Estimates from a network trained on simulations.

ML-r2SCAN+rVV10 run on Pnma Fe3C(110) on Pa-3 RuSe2(100) (remark: this method failed a lab check) finished: work of separation = 2.28 J/m²
ML-DFT-r2SCAN run on TaHfBa2KO7 in No. 129, (1 0 2) surface plane finished: ionization energy = 4.36 eV
ML-DFT-r2SCAN run on Mn3FeBi4 in P-31m finished: plasma frequency = 4.33 eV
ML-DFT-r2SCAN run on Cu5Pd3 in No. 65 finished: bulk modulus = 170 GPa
ML-r2SCAN+rVV10 run on elemental bismuth in No. 166, dilute Ca impurity finished: heat of solution from its element = -0.98 eV
ML-DFT-r2SCAN run on Cu4MgY3 in No. 166 finished: bulk modulus = 73 GPa
ML-r2SCAN+rVV10 run on Er6PtBr10 in P-1 finished: formation energy = -1.90 eV per atom
ML-r2SCAN+rVV10 run on amorphous C79Te21 oxide (remark: a learned potential made the glass) finished: density = 3.77 g/cm³
ML-r2SCAN+rVV10 run on Ca(001) on top of CaWO4(001) (remark: this method failed a lab check) finished: work of separation = 1.12 J/m²
ML-DFT-HSE06 run on aluminium antimonide in No. 186, Sb_i center (remark: further charges may be stable) finished: transition level above valence band (+1/0) = 0.47 eV
ML-r2SCAN+rVV10 run on Sr2In2O5(100) on YOF(0001) (remark: this method failed a lab check) finished: work of separation = 1.08 J/m²
ML-r2SCAN+rVV10 with HSE06 band edges run on SiO2(110) [I-42d] on top of Ca3BiN(110) finished: valence offset (film less substrate) = -5.64 eV
ML-r2SCAN+rVV10 run on amorphous Si61B20P19 oxide (remark: a learned potential made the glass) finished: density = 2.22 g/cm³
ML-DFT-r2SCAN run on AgFeO2 in P63/mmc, (10-11) surface, from the bulk band edges finished: ionization energy = 4.74 eV
ML-r2SCAN+rVV10 run on ScB3Se6 in No. 176 finished: predicted band gap = 1.60 eV
ML-r2SCAN with HSE06's shift run on amorphous Mg64La24Si12 oxide (remark: a learned potential made the glass; this method failed a lab check) finished: predicted Tauc gap = 5.37 eV
ML-RPBE run on GaV7 in No. 139, (0 0 1) surface plane finished: adsorption energy of N by RPBE = -2.88 eV
ML-HSE06+SOC run on AlxGa1−xSb (x = 0.625)/Al0.125Ga0.875As0.1875Sb0.8125 heterojunction on a (001) GaSb substrate (remark: this method failed a lab check) finished: hole barrier from the first layer into the second = -0.18 eV
ML-DFT-r2SCAN run on HfGe7Se11 in No. 4 finished: predicted band gap = 0.94 eV
ML-r2SCAN+rVV10 run on La2O3-B2O3-HfO2-ZrO2 glass (21 mol% HfO2, 17.7 mol% ZrO2 and 14.5 mol% B2O3, balance La2O3) (remark: a learned potential made the glass) finished: Young's modulus = 88 GPa
ML-r2SCAN with HSE06 band edges run on CuGaO2 in R-3m, F on O's site (remark: further charges may be stable) finished: transition level above valence band (+1/0) = 2.36 eV
ML-DFT-r2SCAN run on Cd18NbW17N36 in P-6m2, (11-22) surface finished: surface energy = 1.52 J/m²
ML-r2SCAN+rVV10 run on Fd-3m MgRh2O4(100) on P43212 Y2Ge2O7(001) (remark: this method failed a lab check) finished: work of separation = 2.27 J/m²
ML-HSEsol run on Sc4Al2O9 in P21/c finished: static dielectric constant = 14.1
ML-r2SCAN+U run on La2Ni(SeO4)2·6H2O in No. 14 finished: formation energy = -1.57 eV per atom
ML-r2SCAN+rVV10 run on NH4Zn2F5 in No. 11 finished: bulk modulus = 53 GPa
an ML model of the study of adsorption in HSE06+D4 (starting from r2SCAN's structures) run on TaZr7N8 in No. 225, (3 3 1) surface plane finished: adsorption energy of CO by HSE06+D4 = -2.08 eV
ML-DFT-r2SCAN run on Sn5Hf3Sr8O24 in No. 88, (0 0 1) surface plane finished: surface energy = 1.30 J/m²
ML-r2SCAN+U+rVV10 run on Pt2NiZnO4 in No. 22 finished: bulk modulus = 180 GPa
ML-DFT-r2SCAN run on chlorine in aluminum at 450 K finished: free energy of segregation to grain boundaries = -1.41 eV
ML-r2SCAN+rVV10 run on AuSr2P in No. 146, temperature: 300 finished: mean lattice thermal conductivity with one isotope of each element at 300 K by the Boltzmann equation in r2SCAN = 1.41 W/(m K)
ML-DFT-HSE06 run on Sn3Zn3Li3OF13 in No. 2, (1 1 0) surface plane, from the bulk band edges finished: ionization energy = 6.68 eV